Predictions of a model fitted to DFT (not calculations)

Task: estimate the ML model of a dielectric-dependent hybrid with spin–orbit coupling result for β-Al0.5In0.25Ga1.25O3/β-AlIn0.25Ga0.75O3 on β-Al0.75Ga1.25O3(−201) (remark: this method failed a lab check).
Answer: conduction band lineup (β-AlIn0.25Ga0.75O3 measured from β-Al0.5In0.25Ga1.25O3) 0.37 eV

Q: What does ML-r²SCAN+rVV10 give for RbSmS2 (R-3m, rhombohedral) (remark: 4f levels left out)?
A: The estimated band gap Eg is 2.57 eV.

Task: estimate the ML-r²SCAN+rVV10 result for amorphous Zr51Nb41Hf8 oxide (remark: a learned potential made the glass).
Answer: Young's modulus 111 GPa

Task: estimate the ML-vdW-DF3-opt2 result for LiAg4Cl7 (Pmmm).
Answer: estimated band gap Eg 0.00 eV

Q: What does ML-r2SCAN meta-GGA give for RbNiF3 (P3m1, trigonal)?
A: The clamped-ion permittivity ε∞ computed with the r2SCAN functional is 2.45.

Q: What does ML-r2SCAN meta-GGA give for the LiSnGa2(311) surface (P4/mmm, tetragonal)?
A: The E_vac − EF is 3.93 eV.

Q: What does ML-r²SCAN+rVV10 with HSE06 band edges give for wurtzite-derived Zn2PN3(100) deposited on cubic ScPdSb(110), fit 2?
A: The valence band lineup (Zn2PN3 measured from ScPdSb) is -2.29 eV.

Task: estimate the ML-r²SCAN+rVV10 result for the WMoO2S2(010) surface (Pmc21, orthorhombic).
Answer: specific surface energy 0.53 J/m²

Task: estimate the ML-BEEF-vdW, on RPBE's structures result for the (0001) surface of TiAl4Ag2Rh (P3m1).
Answer: E_ads(H) from BEEF-vdW 0.16 eV

Task: estimate the ML-r²SCAN+rVV10 result for amorphous Fe83Bi17 oxide (remark: a learned potential made the glass).
Answer: density 6.15 g/cm^3

Task: estimate the ML-r2SCAN meta-GGA result for HfNi4Y (F-43m, cubic).
Answer: heat of formation -0.44 eV atom⁻¹

Task: estimate the ML-r2SCAN meta-GGA result for the NiRh2InB(11-22) surface (P-6m2, hexagonal).
Answer: E_vac − EF 4.57 eV

Task: estimate the ML-r2SCAN meta-GGA result for amorphous N43B31Si20Zr6 oxide (remark: a learned potential made the glass).
Answer: total dielectric constant (electronic + ionic) 5.91

Q: What does ML-r2SCAN meta-GGA give for BaWAl (P4/nmm, tetragonal)?
A: The shear modulus μ is 15.8 GPa.

Task: estimate the ML-r2SCAN meta-GGA result for the Ga2O3(010) surface (P21/c, monoclinic) (from the bulk band edges).
Answer: valence band maximum below the vacuum level 7.83 eV

Q: What does ML-HSE06 with spin–orbit coupling give for a Zn0.5625Cd0.4375Se0.375Te0.625/AlAs1−xSbx (x = 0.625) heterostructure on a (001) GaSb substrate (remark: this method failed a lab check)?
A: The valence band lineup (Zn0.5625Cd0.4375Se0.375Te0.625 measured from AlAs0.375Sb0.625) is -0.44 eV.

Task: estimate the ML-r2SCAN meta-GGA result for scheelite SmVO4 (T = 300 K).
Answer: phonon thermal conductivity of the isotopically pure crystal 6.8 W/(m K)

Q: What does ML-r²SCAN+rVV10 give for TlCuZrSe3 (Cmcm) (temperature: 300)?
A: The mean κ_lat at 300 K with no phonon–isotope scattering (r2SCAN phonon BTE) is 1.17 W/(m K).

Task: estimate the ML-HSE06 hybrid DFT result for a-Si0.89La0.11O1.228N0.478 (remark: a learned potential made the glass).
Answer: estimated electronic band gap taking tail states into account 4.55 eV

Q: What does ML-r²SCAN+rVV10 with HSE06 band edges give for PdSe2 monolayer supported on AuAl2(111) (remark: this method failed a lab check)?
A: The Schottky barrier height for electrons is 0.93 eV.

Task: estimate the ML-r2SCAN meta-GGA result for an amorphous SiO2/HfO2 gate stack with 75% Tc–25% Te oxide dipole layer (remark: a learned potential made the glass; this method failed a lab check; the HfO2 is largely crystalline).
Answer: threshold voltage shift ΔVth -0.337 V

Q: What does ML-r2SCAN meta-GGA give for the a-HfO2/largely disordered ReTl interface, interfacial oxygen 7 nm⁻² (remark: a learned potential made the glass; this method failed a lab check)?
A: The effective work function (EWF) is 4.91 eV.

Task: estimate the ML-r2SCAN meta-GGA result for the RhPb–AlP(001) interface.
Answer: interface energy per unit area 0.62 J/m²

Q: What does ML-r²SCAN+rVV10 give for K2ThSnTe4 (P2/m, monoclinic)?
A: The bulk elastic modulus is 29.1 GPa.